Surrogate-model predictions

| Crystal | Theory | Remark | Work of separation per unit area [J m⁻²] |
|---|---|---|---|
| Fm-3m ThN(100) on Pm-3m ThRh3(100) | ML-estimated r2SCAN+rVV10 | - | 3.86 |
| orthorhombic RuGa<sub>2</sub>(001) covered by bcc Li(111) | ML-estimated r2SCAN+rVV10 | this method failed a lab check: work of separation | 2.13 |